Machine-learning estimates for materials that may not exist (not calculations).

| Compound | Method | Remark | VBO (first layer relative to the second layer) [eV] |
|---|---|---|---|
| β-Ga0.75Al1.25O3–β-Al1.5In0.25Ga0.25O3 heterointerface on a (001) β-Ga2O3 substrate | an ML model of a dielectric-dependent hybrid + SOC | this method failed a lab check | 0.09 |
| β-Al1.25In0.25Ga0.5O3–β-Ga0.75Al1.25O3 heterointerface on a (010) β-Al0.5In0.25Ga1.25O3 substrate | an ML model of a dielectric-dependent hybrid + SOC | this method failed a lab check | -0.08 |
| β-AlGaO3–β-Ga2O3 heterointerface on a (001) β-Al1.25In0.25Ga0.5O3 substrate | an ML model of a dielectric-dependent hybrid + SOC | this method failed a lab check | -0.10 |
| β-In0.25Al0.75GaO3–β-Ga1.5In0.5O3 heterointerface on a (010) β-In0.25Ga1.75O3 substrate | an ML model of a dielectric-dependent hybrid + SOC | this method failed a lab check | 0.00 |
| KTa0.25Sb0.75O3/K0.5Na0.5TaO3 on NdGaO3(001) | an ML model of a dielectric-dependent hybrid + SOC | this method failed a lab check | -0.45 |
| PbSnO3–NaNb0.5Ta0.5O3 heterointerface on a (001) GdScO3 substrate | an ML model of a dielectric-dependent hybrid + SOC | this method failed a lab check | 0.58 |
| BaSn0.25Ti0.75O3/NaSbO3 on BiScO3(001) | an ML model of a dielectric-dependent hybrid + SOC | this method failed a lab check | 0.48 |
| Sr0.5Pb0.5GeO3/KTaO3 on Ba0.5Pb0.5Ti0.25Ge0.75O3(001) | an ML model of a dielectric-dependent hybrid + SOC | this method failed a lab check | 1.01 |